At the ML-r2SCAN+rVV10 level, a-SiO2-In2O3-ZnO (28.9 mol% ZnO and 15.6 mol% In2O3, balance SiO2) (remark: a learned potential made the glass) shows an elastic modulus (E) of 81 GPa.

At the ML-r2SCAN+rVV10 level, a-SiO2-ZnO-GeO2 (21 mol% ZnO and 16 mol% GeO2, balance SiO2) (remark: a learned potential made the glass) shows an elastic modulus (E) of 60 GPa.

At the ML-r2SCAN+rVV10 level, a-Hf0.54Ge0.46OxNy (N/(N+O) = 0.3) (remark: a learned potential made the glass) shows an elastic modulus (E) of 127 GPa.

According to ML-r2SCAN+rVV10, a-Y0.43Al0.35Nb0.22OxNy (N/(N+O) = 0.32) (remark: a learned potential made the glass) has an elastic modulus (E) of 126 GPa.

At the ML-r2SCAN+rVV10 level, a-Si0.82H0.18 (density 2.630 g/cm³) (remark: a learned potential made the glass) shows an elastic modulus (E) of 133 GPa.

According to ML-r2SCAN+rVV10, amorphous SiO2/Al2O3/La2O3-doped ZnO (9.5 mol% SiO2, 4.2 mol% Al2O3 and 1.6 mol% La2O3) (remark: a learned potential made the glass) has an elastic modulus (E) of 90 GPa.

According to ML-r2SCAN+rVV10, amorphous Sn58Ti20W14Ga8 oxide (remark: a learned potential made the glass) has an elastic modulus (E) of 109 GPa.

At the ML-r2SCAN+rVV10 level, a-SiO2-Na2O-Al2O3-B2O3 (15.2 mol% Na2O, 12.6 mol% Al2O3 and 4.6 mol% B2O3, balance SiO2) (remark: a learned potential made the glass) shows an elastic modulus (E) of 58 GPa.

According to ML-DFT (r2SCAN), Nb62Zr33Si5 metallic glass (remark: a learned potential made the glass; the modulus is about 15% above a fully relaxed glass's) has an elastic modulus (E) of 89 GPa.

According to ML-r2SCAN+rVV10, amorphous Zr61Si28P11 oxynitride with 41% N (remark: a learned potential made the glass) has an elastic modulus (E) of 136 GPa.

At the ML-r2SCAN+rVV10 level, a-Al2O3-Y2O3-SiO2-Li2O (20.4 mol% Y2O3, 14.8 mol% SiO2 and 4.6 mol% Li2O, balance Al2O3) (remark: a learned potential made the glass) shows an elastic modulus (E) of 124 GPa.

According to ML-r2SCAN+rVV10, amorphous Si17Ge17Te33Se33 (remark: a learned potential made the glass) has an elastic modulus (E) of 16.8 GPa.

According to ML-r2SCAN+rVV10, amorphous Ni58H20Si17Zr5 at 2.649 g/cm³ (remark: a learned potential made the glass) has an elastic modulus (E) of 188 GPa.

At the ML-r2SCAN+rVV10 level, a-Se36Sb25Te22Hf17 (remark: a learned potential made the glass) shows an elastic modulus (E) of 28.0 GPa.

At the ML-r2SCAN+rVV10 level, amorphous As54Ge22Se24 (remark: a learned potential made the glass) shows an elastic modulus (E) of 29.6 GPa.

According to ML-r2SCAN+rVV10, a-C0.61H0.39 (density 2.547 g/cm³) (remark: a learned potential made the glass) has an elastic modulus (E) of 431 GPa.